formula & space group & system & method & electron band mass [m_e] \\
\hline
NpCeLi2Ge3N8 & P-1 & - & ML-r2SCAN & 13.4 \\
Hg2Na5I4F5 & I4/mcm & - & ML-r2SCAN+rVV10 & 0.43 \\
sodium metavanadate & R-3 & - & ML-r2SCAN & 7.7 \\
Rh3SmLa2O9 & P-1 & - & ML-r2SCAN & 2.17 \\
Hf2LiRb3S6 & C2/m & - & ML-r2SCAN & 0.78 \\
Rb3YB2O6 & Pnnm & - & ML-r2SCAN+rVV10 & 0.55 \\
AlP2H8C4O4 & R3m & - & ML-r2SCAN+rVV10 & 1.72 \\
Au15Rb14Cs7O6 & P2_1/c & - & ML-r2SCAN & 0.81 \\
AgCuBaF7 & C2/c & - & ML-r2SCAN & 8.5 \\
Cu6Ga2Tl3BS12 & P1 & carriers: electrons & ML-HSE06 with spin-orbit coupling where it matters, over all directions & 0.38 \\
CH5ClN6 & P21/c & - & ML-r2SCAN+rVV10 & 5.7 \\
KPdAtO6 & P312 & - & ML-r2SCAN & 2.14 \\